Estimates, from a fitted model

For each compound: ML-estimated band gap [electronvolts]; ML-estimated Debye temperature [kelvins]
Cd0.85Cu0.15S: 1.84 227
BaPrAgSe3 (space group Pnma): 2.07 209
Sn0.9Pt0.1Se2: 1.08 184
C0.7MgO3Si0.3: 7.25 699
RbLaI4 (space group Fd-3m): 3.71 105
RbTi2VI2O12: 2.62 344
Be2Cl4I12Te3Tl18: 1.97 98.5
Sm2V9N17: 1.00 538
Sb1.7As0.3Se3 (space group R-3m): 0.91 189
ZnSnP1.36As0.64 (space group I-42d): 1.34 329
Pb0.33Sn0.67S: 1.04 209
Zr2.1Hf0.9N4: 1.47 549
SrYb6Hf6RuO24: 3.34 435
Cs3VW3O13: 2.69 252
Sc2.85Y0.15C6N11: 3.75 458
YAlSeO2: 3.52 428